Estimated by a model fitted to DFT

compound  space group  case  theory  result
hafnium(IV) oxide  Pca2_1, #29  diffusion of interstitial nickel, polar orthorhombic, 3+ charge state  estimated r2SCAN meta-GGA  migration barrier 2.73 eV
magnesium monoxide  Fm-3m, #225  diffusion of interstitial antimony, rock-salt, 1+ charge state  ML-estimated HSE06 hybrid DFT  migration barrier 0.85 eV
4H-carborundum  P6_3mc, #186  fluorine-oxygen pair (F_{C}–O_{C})  ML-predicted HSE06 hybrid DFT  E_bind for Fermi level in the middle of the gap (isolated defects minus complex) 0.03 eV
HfZrO4  Pc  Re on Zr's site next to a vacancy of O, an ordered alloy  ML-predicted HSE06 hybrid DFT  E_bind for Fermi level at the host's own trapped hole's level (isolated defects minus complex) -0.43 eV